HoV2CoNi2B3 in I-4 by ML-r2SCAN → single-crystal elastic constant C33 313 GPa